Estimates, from a fitted model

# ML-estimated band gap energy [electronvolts]; ML-estimated Debye temperature [kelvin]; ML-estimated thermal expansion coefficient α [10⁻⁶/K]
Ba0.96Sr0.04MgC2O6 | 6.2 395 17.6
Ca6Mn5P4Os3O30 | 1.9 398 9.4
Co2.95Ni0.05O4 | 1.5 520 8.8
Ba6P4S11O5 | 3.8 250 15.8
Ge0.5Sn0.5S | 1.4 240 13.5
NiS0.4O0.6 | 1.4 432 13.0
Ga0.8In0.2P0.134Sb0.866 | 0.66 261 6.6
OsBr3 (osmium tribromide) | 1.0 138 25.2
DyIn3O6 | 3.2 408 8.6
Ag2In2SiO6 (Cc) | 2.7 312 8.6
BaCu2Sn0.88Ge0.12Se4 | 1.6 218 12.4
tetragonal Lu0.25Nd0.75AsO4 (I4_1/amd) | 5.4 418 5.7
Al0.2Cd0.9Sb0.1Te0.8 | 1.4 169 8.8
CsNa1.9Li0.1Sb | 0.9 161 34.5
Ca2CdGeS4 | 2.5 319 15.2
EuCdSnS4 | 2.2 223 10.8
Nd2SeO6 | 4.5 387 10.7
K2HfSi2O7 | 6.6 473 10.7
AgYS2 | 2.6 244 11.1
Bi2S1.62Se1.38 | 0.69 180 15.2
Sr2P2S5 | 3.1 261 16.4
Y2Se2.55S0.45 | 2.1 265 11.6
AlZnCrO4 | 3.6 653 6.9
K2Mg3O4 | 5.5 552 14.6
AsH3 (P213) | 5.2 189 28.7
AsWO5 | 3.3 324 11.4
N0.08Si0.92 | 0.8 568 5.3
PbO0.3S0.7 | 0.9 169 20.3
K3PrS2F2 | 3.8 291 25.3
Ta5SrCO16 (P21/c) | 4.0 366 5.6
Mn0.97Ge0.03O2 | 1.1 665 7.0
Mn2PGdS5 | 2.0 287 13.1